Properties predicted by machine learning for known or invented materials (not simulated directly):

We ran ML-r2SCAN+rVV10 on Immm CsS(011) on Fm-3m SrS(100) (remark: this method failed a lab check) and found that its work of separation is 0.26 J/m².

When the In0.5625Al0.1875Ga0.25As/In0.0625Al0.9375As0.3125P0.6875 heterojunction (substrate: AlAs(110)) is calculated with ML-HSE06 + spin-orbit coupling (remark: this method failed a lab check), the electron barrier from the first layer into the second is 0.17 eV.

When Rb2PbO3 (space group Pnma) is calculated with ML-r2SCAN meta-GGA, the hole mass is 8.7 m_e.

We ran ML-r2SCAN+rVV10 with HSE06 band edges on CuZn (110) deposited on SrO-terminated cubic perovskite-type strontium titanate (001) and found that its electron barrier is 1.07 eV.

When a trinickel boride (001)/lithium chloride (100) Schottky contact is calculated with ML-r2SCAN+rVV10 with HSE06 band edges (remark: this method failed a lab check), the electron barrier is 3.72 eV.

We ran ML-r2SCAN+rVV10 on the Nb2RbTe4 bilayer (remark: this method failed a lab check) and found that its work of separation is 0.378 J/m².

We ran ML-r2SCAN+rVV10 on SiCN:H glass (53 at.% Si, 23 at.% C, 20 at.% N and 4 at.% H, mass density 2.191 g cm⁻³) (remark: a learned potential made the glass) and found that its formation energy is -0.09 eV/atom.

We ran ML-HSE06 + spin-orbit coupling on the Si0.125Ge0.8125Sn0.0625/AlAs1−xPx (x = 0.125) heterojunction (substrate: GaAs(001)) (remark: this method failed a lab check) and found that its hole barrier from the first layer into the second is 1.31 eV.

When La13Gd3Pb9O39 (space group P-1) is calculated with ML-r2SCANh (remark: without LO-TO splitting), the highest zone-center phonon is 613 cm-1.

We ran ML-r2SCAN+rVV10 with HSE06 band edges on the V(Ho) defect in HoBe3P11 (space group Cmm2) (remark: further charges may be stable; 4f levels left out) and found that its transition level above valence band (0/-1) is 0.41 eV.

When Fr2AgIrCl6 (space group Fm-3m) is calculated with ML-r2SCAN+rVV10, the electron effective mass is 0.43 m_e.

We ran ML-r2SCAN+rVV10 on Ga4TeIr2S6 (space group C2/c) and found that its electron effective mass is 0.52 m_e.

We ran ML-r2SCAN meta-GGA on ScNb2AlC2 (space group P63/mmc) and found that its resistivity at 300 K is 27.8 μΩ cm.

We ran ML-DD-RSH-CAM on vanadium on the N site in NH4VBr3 (space group P63) (remark: further charges may be stable) and found that its transition level above valence band (0/-1) is 3.61 eV.

We ran ML-r2SCAN meta-GGA on dilute-limit Au incorporation in hafnium metal (Hf) (space group P63/mmc) and found that its heat of solution from its element is -0.46 eV.

When Al–Hf–Lu–Nb–O glass (12 at.% Al, 10.3 at.% Hf, 6.7 at.% Lu, 6.4 at.% Nb and 64.6 at.% O) is calculated with ML-r2SCAN+rVV10 (remark: a learned potential made the glass), the density is 6.70 g/cm³.

When the (10-17) facet of CsYTe2 (space group R-3m) is calculated with ML-r2SCAN+rVV10, the surface energy is 0.41 J/m2.

We ran ML-r2SCAN meta-GGA on Sr5Ca3 (space group P4/mmm) and found that its resistivity at 300 K is 21.6 μΩ cm.

We ran ML-r2SCAN with HSE06 band edges on pentatungsten trisilicide on top of silicon (001), with interfacial B (remark: this method failed a lab check) and found that its electron barrier is 0.60 eV.

When Ba2CuTiS5 (space group Cmc21) is calculated with ML-r2SCAN meta-GGA, the formation energy is -1.64 eV/atom.

We ran ML-r2SCAN with hybrid band edges on 4H-SiC with an a-Ge0.9La0.1O1.33Ti0.15 overlayer (remark: a learned potential made the glass; this method failed a lab check) and found that its electron barrier is 0.14 eV.

When BaHfPt4 (space group F-43m) is calculated with ML-r2SCAN meta-GGA, the plasma frequency is 3.44 eV.

When the V(Ag)^{×} defect in Ag2CdGeSSe3 (space group Cm) (silver chemical potential at its upper limit) is calculated with ML-r2SCAN+rVV10, the formation energy is 0.36 eV.

We ran ML-r2SCAN+rVV10 on nickel (001) deposited on CuAl2-type ditantalum boride (101) (remark: this method failed a lab check) and found that its work of separation is 5.07 J/m².